Machine-learning estimates, not calculations

β′-TaRu(110)/rhombohedral AgInO2(01-12) by ML-r²SCAN+rVV10 (remark: this method failed a lab check: work of separation) => interfacial work of separation 3.25 J m-2
α-W(111)/cubic Fe(110) by ML-r²SCAN+rVV10 => interfacial work of separation 4.76 J m-2
Cmcm ZrSi2(010) on Fd-3m C(100) by ML-r²SCAN+rVV10 (remark: this method failed a lab check: work of separation) => interfacial work of separation 5.14 J m-2
monoclinic Pt3Si(10-1)/orthorhombic PtO2(010) by ML-r²SCAN+rVV10 (remark: this method failed a lab check: work of separation) => interfacial work of separation 2.74 J m-2
orthorhombic ScGe(001)/trigonal Ta2C(10-10) by ML-r²SCAN+rVV10 => interfacial work of separation 3.54 J m-2
α-W(110)/orthorhombic YFeO3(100) by ML-r²SCAN+rVV10 (remark: this method failed a lab check: work of separation) => interfacial work of separation 2.56 J m-2
bcc Mo(100)/half-Heusler NdPdBi(110) by ML-r²SCAN+rVV10 (remark: this method failed a lab check: work of separation) => interfacial work of separation 2.85 J m-2
cubic ScSb(100)/orthorhombic TlF(100) by ML-r²SCAN+rVV10 (remark: this method failed a lab check: work of separation) => interfacial work of separation 0.36 J m-2